Machine-learning estimates, not calculations

| Formula | Method | Remark | Work of separation [J/m²] |
|---|---|---|---|
| NbP(103)/Sr3BiN(110) stack | estimated r²SCAN+rVV10 | this method failed a lab check: work of separation | 1.11 |
| Ni3P(110)/SnF3(110) stack | estimated r²SCAN+rVV10 | this method failed a lab check: work of separation | 0.7 |